At the ML-DFT-r2SCAN level, Ca₃Zr₄Bi₅As₄Pt₂ (space group C2/m, monoclinic) shows a bulk modulus of 70 GPa.
At the ML-DFT-r2SCAN level, ThFeAl₄ (space group Pmma, orthorhombic) shows a bulk modulus of 100 GPa.
At the ML-r²SCAN+rVV10 level, ScZrRhZn (space group R3m, rhombohedral) shows a bulk modulus of 125 GPa.
According to ML-DFT-r2SCAN, NiPt2Al4 (space group R-3m) has a bulk modulus of 164 GPa.
According to ML-DFT-r2SCAN, Sr2Ni6Al27 (space group R-3m) has a bulk modulus of 98 GPa.
At the ML-DFT-r2SCAN level, Sc₄MgAgAl₂ (space group R3̄m, rhombohedral) shows a bulk modulus of 75 GPa.
At the ML-DFT-r2SCAN level, Ca12Ti2AlPt4Au3 (space group Pm) shows a bulk modulus of 45 GPa.
At the ML-r²SCAN+rVV10 level, C₁₀H₁₁NO₈Zn (space group P2₁, monoclinic) shows a bulk modulus of 26 GPa.